Machine-learning estimates, not calculations

Formula, Space group, System, Theory, Remark, Result
monoclinic indium gallium zinc oxide (InGaZnO4), No. 10, "In-site Be neighboring Ga-site Fe, an ordered alloy", surrogate HSE06, shallow levels aren't counted, transition level above valence band (0/-1) 0.95 eV
4H-carborundum, -, Si-site Sn neighboring a native C interstitial, ML-HSE06, shallow levels aren't counted, transition level above valence band (0/-1) 2.43 eV
tetragonal hafnium(IV) silicate (HfSiO4), No. 141, Si-site Zr neighboring C at an interstitial site, estimated HSE06, -, binding energy (positive if they attract) (Zr_Si(0) + C_i(+1) → Zr_Si–C_i(+1)) 0.59 eV
ZnSe, F-43m, "Ge migration by the interstitial mechanism, zinc-blende, charge +2", surrogate r2SCAN, -, migration barrier 0.85 eV
zincblende gallium monoarsenide, No. 216, Ga-site Li neighboring an As vacancy, ML-predicted HSE06, -, binding energy (positive if they attract) (Li_Ga(-2) + v_As(+1) → Li_Ga–v_As(-1)) 1.41 eV
diamond (carbon), -, substitutional P neighboring N at an interstitial site, surrogate HSE06, -, binding energy (positive if they attract) (P_C(+1) + N_i(0) → P_C–N_i(+1)) 0.04 eV
bixbyite diindium trioxide, -, "vacancy-assisted diffusion of substitutional C on O sites, neutral", estimated r2SCAN, -, migration barrier 2.11 eV
2H-tungsten(IV) sulfide, No. 194, S-site Te neighboring Co at an interstitial site, estimated HSE06, -, binding energy (positive if they attract) (Fermi level at mid-gap) -0.09 eV
cubic zinc monosulfide, -, Zn-site Be neighboring Zn-site Nb, surrogate HSE06, -, binding energy (positive if they attract) (Fermi level at the valence band's top) 0.08 eV
zincblende indium monophosphide, -, "Cd hopping between interstitial positions, +2 charge state", surrogate r2SCAN, -, migration barrier 0.84 eV
ZrSiO4, I41/amd, "Sn migration by the interstitial mechanism, zircon-type, charge 0", surrogate r2SCAN, -, migration barrier 0.36 eV
beta-gallium sesquioxide, -, Ga-site Ge neighboring O-site P, surrogate HSE06, -, binding energy (positive if they attract) (Fermi level at the host's own trapped hole's level) -1.51 eV
monoclinic zirconium(IV) oxide, No. 14, O-site P neighboring Zr-site Ta, ML-HSE06, -, binding energy (positive if they attract) (Fermi level at mid-gap) 0.58 eV
c-elemental silicon, -, substitutional Te neighboring vanadium at an interstitial site, surrogate HSE06, -, binding energy (positive if they attract) (Fermi level at the conduction band's bottom) 0.98 eV
hexagonal lanthanum sesquioxide, No. 164, O-site As neighboring La-site Be, ML-estimated HSE06, -, binding energy (positive if they attract) (As_O(-1) + Be_La(-1) → As_O–Be_La(-2)) 1.17 eV
zincblende boron nitride, -, N-site C neighboring N-site F, surrogate HSE06, shallow levels aren't counted, transition level above valence band (+1/0) 4.22 eV
tetragonal tin(II) oxide, -, "As hopping between interstitial positions, +1 charge state", ML-r2SCAN, -, migration barrier 0.81 eV
bixbyite yttrium sesquioxide, -, Y-site Sn neighboring Co at an interstitial site, surrogate HSE06, -, binding energy (positive if they attract) (Sn_Y(+1) + Co_i(+2) → Sn_Y–Co_i(+3)) -0.24 eV
anatase TiO2, I41/amd, Sr on Ti's site next to Y on Ti's site, surrogate HSE06, shallow levels aren't counted, transition level below conduction band (+1/0) 2.74 eV
2H-moly disulfide, -, Mo-site In neighboring Mo-site Ta, ML-estimated HSE06, -, binding energy (positive if they attract) (In_Mo(-2) + Ta_Mo(-1) → In_Mo–Ta_Mo(-3)) -0.88 eV
wurtzite GaN, P63mc, Si on N's site next to a vacancy of Ga, estimated HSE06, shallow levels aren't counted, transition level above valence band (+1/0) 1.66 eV
α-aluminum(III) oxide, -, Al-site Ba neighboring O-site Si, ML-predicted HSE06, shallow levels aren't counted, transition level above valence band (+3/+1) 3.04 eV
CaF2, Fm-3m, As on Ca's site next to O on F's site, ML-HSE06, -, binding energy (positive if they attract) (As_Ca(+1) + O_F(-1) → As_Ca–O_F(0)) 2.06 eV
ordered zincblende GaInAs2, -, "Ti hopping between interstitial positions, +4 charge state", ML-estimated HSE06, -, migration barrier 1.57 eV